Machine-learning estimates (not simulated directly):

[ML-HSE06 + spin-orbit coupling] Al0.5Ga0.5Sb/Al0.875Ga0.125Sb heterostructure, (001) orientation, at the in-plane lattice constant of GaSb (remark: this method failed a lab check): E_c(second layer) - E_c(first layer) = 0.05 eV
[ML-HSE06 + spin-orbit coupling] InP0.4375Sb0.5625/In0.875Ga0.125As0.9375P0.0625 on InAs(110) (remark: this method failed a lab check): E_c(second layer) - E_c(first layer) = -0.58 eV
[ML-HSE06 + spin-orbit coupling] Zn0.25Mg0.75S0.375Se0.3125Te0.3125/Al0.3125Ga0.6875Sb heterostructure, (110) orientation, at the in-plane lattice constant of GaSb (remark: this method failed a lab check): E_c(second layer) - E_c(first layer) = 0.30 eV
[ML-HSE06 + spin-orbit coupling] GaAs/GaP on GaP(001) (remark: this method failed a lab check): E_c(second layer) - E_c(first layer) = 0.07 eV
[ML-HSE06 + spin-orbit coupling] In0.3125Al0.3125Ga0.375P/AlP heterostructure, (001) orientation, at the in-plane lattice constant of GaAs (remark: this method failed a lab check): E_c(second layer) - E_c(first layer) = -0.46 eV
[ML-HSE06 + spin-orbit coupling] In0.0625Ga0.9375Sb/ZnTe heterostructure, (001) orientation, at the in-plane lattice constant of In0.375Al0.625As (remark: this method failed a lab check): E_c(second layer) - E_c(first layer) = 0.51 eV
[ML-HSE06 + spin-orbit coupling] In0.3125Ga0.6875As0.0625Sb0.9375/In0.875Al0.125As0.875Sb0.125 heterostructure, (001) orientation, at the in-plane lattice constant of AlP (remark: this method failed a lab check): E_c(second layer) - E_c(first layer) = -0.30 eV
[ML-HSE06 + spin-orbit coupling] In0.25Ga0.75As0.125Sb0.875/GaP heterostructure, (001) orientation, at the in-plane lattice constant of GaAs (remark: this method failed a lab check): E_c(second layer) - E_c(first layer) = 0.08 eV
[ML-HSE06 + spin-orbit coupling] AlAs/In0.0625Al0.9375As0.9375P0.0625 heterostructure, (001) orientation, at the in-plane lattice constant of AlP0.8125Sb0.1875 (remark: this method failed a lab check): E_c(second layer) - E_c(first layer) = 0.00 eV
[ML-HSE06 + spin-orbit coupling] Hg0.0625Mg0.9375Te/CdSe heterostructure, (110) orientation, at the in-plane lattice constant of In0.125Al0.875Sb (remark: this method failed a lab check): E_c(second layer) - E_c(first layer) = -1.58 eV
[ML-HSE06 + spin-orbit coupling] In0.25Al0.75Sb/In0.9375Ga0.0625As heterostructure, (001) orientation, at the in-plane lattice constant of GaSb (remark: this method failed a lab check): E_c(second layer) - E_c(first layer) = -1.39 eV
[ML-HSE06 + spin-orbit coupling] ZnS0.0625Te0.9375/In0.25Al0.25Ga0.5As0.3125P0.6875 on CdSe(001) (remark: this method failed a lab check): E_c(second layer) - E_c(first layer) = -0.70 eV